Surrogate-model predictions

| Crystal | Theory | Remark | Work of interfacial separation [J m-2] |
|---|---|---|---|
| F-43m BeTe(100) on Pca21 HfO2(100) | ML-predicted r2SCAN+rVV10 | - | 1.23 |
| TaSe3(10-1) [P21/m]/Ti2C(111) [Fd-3m] interface | ML-predicted r2SCAN+rVV10 | - | 2.99 |
| CoPt(001) [P4/mmm]/SrPd2(110) [Fd-3m] interface | ML-predicted r2SCAN+rVV10 | - | 3.18 |
| ZnGa2Te4(100) [I-4]/AgLaOS(102) [P4/nmm] interface | ML-predicted r2SCAN+rVV10 | - | 0.39 |
| LaMg(100) [Pm-3m]/CdTe(110) [F-43m] interface | ML-predicted r2SCAN+rVV10 | this method failed a lab check: work of separation | 1.7 |
| Sn(100) [I41/amd]/AuZn(110) [Pm-3m] interface | ML-predicted r2SCAN+rVV10 | - | 1.4 |
| MoC(10-11) [P-6m2]/BaTe2(100) [I4/mcm] interface | ML-predicted r2SCAN+rVV10 | this method failed a lab check: work of separation | 1.57 |
| TaB(010) [Cmcm]/Ba5Sb4(100) [Cmce] interface | ML-predicted r2SCAN+rVV10 | this method failed a lab check: work of separation | 2.32 |
| HfB2(0001) [P6/mmm]/Pt(111) [Fm-3m] interface | ML-predicted r2SCAN+rVV10 | - | 6.23 |
| Y5Ge3(10-10) [P63/mcm]/Hf3Si2(110) [P4/mbm] interface | ML-predicted r2SCAN+rVV10 | - | 3.16 |
| P-3m1 PtTe2(0001) on P4/nmm Ba2OTe(001) | ML-predicted r2SCAN+rVV10 | this method failed a lab check: work of separation | 0.41 |
| P63/mmc Re(10-10) on P21/m ZrS3(001) | ML-predicted r2SCAN+rVV10 | this method failed a lab check: work of separation | 2.24 |